Machine-learning estimates, not calculations

Cs(110) (Im-3m) on a GaN(110) (F-43m) substrate by ML-predicted r2SCAN+rVV10 (remark: this method failed a lab check: work of separation) => work of separation per unit area 0.9 J/m²
HoTe(100) (Fm-3m) on a RbBr(100) (Fm-3m) substrate by ML-predicted r2SCAN+rVV10 (remark: this method failed a lab check: work of separation) => work of separation per unit area 0.2 J/m²
LaGa2(0001) (P6/mmm) on a Sb2S3(100) (Pnma) substrate by ML-predicted r2SCAN+rVV10 (remark: this method failed a lab check: work of separation) => work of separation per unit area 2.4 J/m²
CoSi(100) (P213) on a Zr9S2(001) (I41/amd) substrate by ML-predicted r2SCAN+rVV10 => work of separation per unit area 3.8 J/m²
SrF2(111) (Fm-3m) on a Th2N2Te(101) (I4/mmm) substrate by ML-predicted r2SCAN+rVV10 => work of separation per unit area 0.5 J/m²
Zr(0001) bonded to Ta2Si(112) (CuAl2 type) by ML-predicted r2SCAN+rVV10 (remark: this method has passed no lab check, and failed one on pairs that react) => interface separation energy 4.2 J/m²
TiSe2(0001) (P-3m1) on a PtO2(010) (Pnnm) substrate by ML-predicted r2SCAN+rVV10 (remark: this method failed a lab check: work of separation) => work of separation per unit area 0.4 J/m²
TiSi2(001) (Cmcm) on a TaRu(110) (P4/mmm) substrate by ML-predicted r2SCAN+rVV10 => work of separation per unit area 4.5 J/m²
F-43m AlP(111)B on P42/mnm TiO2(100) by ML-predicted r2SCAN+rVV10 => work of separation per unit area 0.6 J/m²
W(100) (Im-3m) on a SrTl(111) (Pm-3m) substrate by ML-predicted r2SCAN+rVV10 => work of separation per unit area 2.4 J/m²
C2/m Nb2Se(100) on P4/mmm TiAl(001) by ML-predicted r2SCAN+rVV10 => work of separation per unit area 3.3 J/m²
YB4(100) (P4/mbm) on a PdCoO2(01-15) (R-3m) substrate by ML-predicted r2SCAN+rVV10 => work of separation per unit area 3.3 J/m²
Pb(001) on MgF2(110) (rutile structure) by ML-predicted r2SCAN+rVV10 (remark: this method failed a lab check: a work of adhesion's change between two substrates) => interface separation energy 0.3 J/m²
BaAg5(10-10) (P6/mmm) on an YAg(100) (Pm-3m) substrate by ML-predicted r2SCAN+rVV10 => work of separation per unit area 2.6 J/m²
R-3m TlErS2(0001) on I-42d CuInSe2(101) by ML-predicted r2SCAN+rVV10 => work of separation per unit area 0.2 J/m²
SnF3(100) (Fm-3m) on a BaZrO3(100) (Pm-3m) substrate by ML-predicted r2SCAN+rVV10 => work of separation per unit area 1.3 J/m²
TiC(100) (Fm-3m) on a Sr3V2O8(01-12) (R-3m) substrate by ML-predicted r2SCAN+rVV10 (remark: this method failed a lab check: work of separation) => work of separation per unit area 0.7 J/m²
Ca2AsI(0001) (R-3m) on a Cs2HgO2(001) (I4/mmm) substrate by ML-predicted r2SCAN+rVV10 => work of separation per unit area 0.2 J/m²
Pd3S(001) (Cmcm) on a NbN(100) (Fm-3m) substrate by ML-predicted r2SCAN+rVV10 => work of separation per unit area 1.9 J/m²
TiC(100) (Fm-3m) on a LuPO4(110) (I41/amd) substrate by ML-predicted r2SCAN+rVV10 (remark: this method failed a lab check: work of separation) => work of separation per unit area 0.7 J/m²
P63/mmc VP(10-10) on F-43m CdTe(110) by ML-predicted r2SCAN+rVV10 (remark: this method failed a lab check: work of separation) => work of separation per unit area 0.5 J/m²
Fm-3m Pd(100) on P63/mcm Hf5Ge3(10-11) by ML-predicted r2SCAN+rVV10 => work of separation per unit area 4.7 J/m²
RhSi(111) (P213) on a LaH2(111) (Fm-3m) substrate by ML-predicted r2SCAN+rVV10 => work of separation per unit area 3.1 J/m²
PdCoO2(01-12) (R-3m) on a SiB3(010) (Imma) substrate by ML-predicted r2SCAN+rVV10 (remark: this method failed a lab check: work of separation) => work of separation per unit area 2.3 J/m²
RuO2(110) (P42/mnm) on a CuMnAs(100) (P4/nmm) substrate by ML-predicted r2SCAN+rVV10 => work of separation per unit area 2.6 J/m²
PdSe2(001) (Pbca) on a ZnGa2O4(100) (Fd-3m) substrate by ML-predicted r2SCAN+rVV10 => work of separation per unit area 0.6 J/m²
Ti3B4(001) (Immm) on a MgPd(110) (Pm-3m) substrate by ML-predicted r2SCAN+rVV10 => work of separation per unit area 2.6 J/m²
BeO(10-10) (P63mc) on a Sr2Sn(001) (Pnma) substrate by ML-predicted r2SCAN+rVV10 => work of separation per unit area 0.9 J/m²
I4/m Hf5Te4(110) on Pm-3m YPd3(100) by ML-predicted r2SCAN+rVV10 => work of separation per unit area 2.4 J/m²
FeAs2(101) (Pnnm) on a ZnAl2Te4(100) (I-4) substrate by ML-predicted r2SCAN+rVV10 => work of separation per unit area 0.6 J/m²
LaCd(100) (Pm-3m) on a Hf5Te4(110) (I4/m) substrate by ML-predicted r2SCAN+rVV10 => work of separation per unit area 1.5 J/m²
La(001) on Mo2N(100) (anti-anatase structure) by ML-predicted r2SCAN+rVV10 (remark: this method has passed no lab check, and failed one on pairs that react) => interface separation energy 2.3 J/m²